Estimated by a model fitted to DFT

Compound  Symmetry  Case  Theory  Result
monoclinic HfO2  P21/c  Lu substituting for Hf immediately neighbouring one Be atom in place of a host Hf atom  estimated HSE06  binding energy for E_F pinned at the host's own trapped hole's level 0.96 eV
β-Si3N4  -  Cd_Si-O_N complex  ML-HSE06  complex binding energy with E_F at the valence band's top 1.09 eV
silicon  -  interstitial O atom and the Cu interstitial side by side  ML-predicted HSE06  stabilization energy of the pair in Cu_i(+1) + O_i(0) → Cu_i–O_i(+1) 0.28 eV
zircon, ZrSiO4  -  Ti_Zr substitution paired with Zn in place of one Zr atom  ML-predicted HSE06  defect-pair binding energy for Ti_Zr(-1) + Zn_Zr(-2) → Ti_Zr–Zn_Zr(-3) -0.49 eV
HfZrO4  Pc  aluminum atom occupying a zirconium site paired with germanium at a hafnium site, an ordered alloy  ML-HSE06  binding energy (attraction positive) for Al_Zr(0) + Ge_Hf(0) → Al_Zr–Ge_Hf(0) 0.34 eV
α-Al2O3  -  nearest-neighbour pair of Se on the O sublattice and substitutional As on the Al site  ML-HSE06  energy gain upon As_Al(-3) + Se_O(0) → As_Al–Se_O(-3) 1.12 eV
monoclinic ZrO2  P21/c  La_Zr substitution paired with P substituting for Zr  estimated HSE06  complex binding energy for total charge +2 0.79 eV
4H-SiC  -  substitutional Bi on the C sublattice beside As at a Si site  surrogate HSE06  binding energy (attraction positive) for As_Si(+1) + Bi_C(+1) → As_Si–Bi_C(+2) -0.39 eV
β-Ga2O3  C2/m  In_Ga-Li_Ga pair  ML-HSE06  binding energy associated with In_Ga(0) + Li_Ga(-1) → In_Ga–Li_Ga(-1) 0.06 eV
α-quartz SiO2  -  single P atom replacing Si next to the C interstitial  ML-predicted HSE06  neutral-state association energy 3.09 eV
zinc-blende GaP  F-43m  nearest-neighbour pair of interstitial K and La substituting for Ga  estimated HSE06  stabilization energy of the pair in La_Ga(0) + K_i(+1) → La_Ga–K_i(+1) 0.16 eV
hexagonal GaN  -  Hf_Ga-C_i complex  estimated HSE06  binding energy (positive if they attract) (Hf_Ga(+1) + C_i(-1) → Hf_Ga–C_i(0)) 1.23 eV
crystalline InGaZnO4, with Ga and Zn ordered in rows  -  nearest-neighbor pair of P at an In site and Mg at a Ga site  ML-HSE06  binding energy (positive if they attract) (Mg_Ga(0) + P_In(+2) → Mg_Ga–P_In(+2)) 0.42 eV
germanium  -  Ca_Ge-Be_i pair  surrogate HSE06  binding energy (positive if they attract) (Fermi level at mid-gap) 1.74 eV
wurtzite ZnO  P63mc  interstitial C next to interstitial Zn  ML-estimated HSE06  binding energy of the neutral pair 0.78 eV
sphalerite-type CdTe  -  Br on Te's site next to In on Cd's site  ML-estimated HSE06  energy released by the reaction Br_Te(+1) + In_Cd(+1) + 2 e⁻ → Br_Te–In_Cd(0) 0.06 eV
zinc-blende GaAs  -  Li_i defect in the first coordination shell of the O-on-As substitution  ML-HSE06  binding energy, neutral complex from neutral partners 1.33 eV
bixbyite Y2O3  -  nearest-neighbor pair of an O interstitial and Zn on the Y site  ML-HSE06  binding energy (positive if they attract) (Zn_Y(+1) + O_i(0) → Zn_Y–O_i(+1)) 1.25 eV
bixbyite In2O3  Ia-3  complex of N at an O site and Se replacing an O atom  ML-estimated HSE06  binding energy evaluated at mid-gap 0.95 eV
anatase TiO2  -  complex of interstitial Na and an extra H atom between lattice sites at nearest-neighbour separation  estimated HSE06  fixed-charge binding energy for H_i(+1) + Na_i(+1) → H_i–Na_i(+2) -0.03 eV
cuprite Cu2O  -  Cl_O substitutional defect immediately neighbouring one Cd atom in place of a host Cu atom  ML-predicted HSE06  pair binding energy for a Fermi level at the conduction band's bottom 0.34 eV
diamond (C)  -  Sn on C's site next to interstitial F  estimated HSE06  complex binding energy for total charge -1 0.04 eV
2H-WSe2  P63/mmc  extra Ni atom between lattice sites as a nearest neighbour of the K interstitial  surrogate HSE06  binding energy (positive if they attract) (K_i(+1) + Ni_i(0) → K_i–Ni_i(+1)) -0.03 eV
HfSiO4  I41/amd  hafnium vacancy paired with a chlorine interstitial  estimated HSE06  binding energy for v_Hf(-4) + Cl_i(-1) → v_Hf–Cl_i(-5) 0.13 eV